crystal; space group; system; functional; formation energy E_f [eV]
K3AgCdSb2; Pc, #7; point defect Vac_Ag[0], Ag-rich limit; ML-DFT-r2SCAN; 0.92
InAs; F-43m, #216; point defect Vac_In[0], In-rich limit; ML-DFT-r2SCAN; 3.63
KTlGa2I8; C2/c; neutral I vacancy, I-rich; ML-r2SCAN+rVV10; 1.87
Rh2MnWO6; P21/c; neutral O vacancy, O-rich; ML-DFT-r2SCAN; 3.70
ordered Ga0.5Al1.5O3; Pca21, #29; point defect Vac_O[0], O-rich limit; ML-DFT-r2SCAN; 5.62
Gd16ScAl7Pd16; P4/mbm; neutral Al vacancy, Al-rich; ML-DFT-r2SCAN; 2.12
Ti9Ni7Ge8; Pm; neutral Ge vacancy, Ge-rich; ML-DFT-r2SCAN; 3.08
MgZn2Be2Te5; P1, #1; point defect Vac_Te[0], Te-rich limit; ML-r2SCAN+rVV10; 3.42
NbGe; Cmcm, #63; point defect Vac_Nb[0], Nb-rich limit; ML-DFT-r2SCAN; 1.07
Sr(IO3)2; P-1, #2; point defect Vac_Sr[0], Sr-rich limit; ML-DFT-r2SCAN; 11.15
CaScZnAl; F-43m, #216; point defect Vac_Al[0], Al-rich limit; ML-DFT-r2SCAN; 1.59
Gd3BiO6; R-3, #148; point defect Vac_O[0], O-rich limit; ML-DFT-r2SCAN; 4.81
ScAl6Pt7P7; Imm2, #44; point defect Vac_Al[0], Al-rich limit; ML-DFT-r2SCAN; 2.60
PuMgLa; P-62m, #189; point defect Vac_Mg[0], Mg-rich limit; ML-DFT-r2SCAN; 1.27
RhFe7O12; P-1, #2; point defect Vac_Fe[0], Fe-rich limit; ML-DFT-r2SCAN; 4.35
FeTi; Pm-3m; neutral Ti vacancy, Ti-rich; ML-DFT-r2SCAN; 3.52
Y5InSe4; Pm; neutral In vacancy, In-rich; ML-DFT-r2SCAN; 1.75
Ba2Pb3SeS12; P3m1; neutral Se vacancy, Se-rich; ML-r2SCAN+rVV10; 1.18
LaInO3; P63cm, #185; point defect Vac_In[0], In-rich limit; ML-DFT-r2SCAN; 8.00
CdGeS2; Pnma, #62; point defect Vac_S[0], S-rich limit; ML-HSE06+D3; 2.43
WPd4; I4/m, #87; point defect Vac_Pd[0], Pd-rich limit; ML-DFT-r2SCAN; 1.79
MoGe2; I4/mmm; neutral Mo vacancy, Mo-rich; ML-DFT-r2SCAN; 2.20
CaSn2O3; Pcca; neutral O vacancy, O-rich; ML-r2SCAN+rVV10; 4.61
YMnPr2; P63/mmc; neutral Mn vacancy, Mn-rich; ML-DFT-r2SCAN; 0.70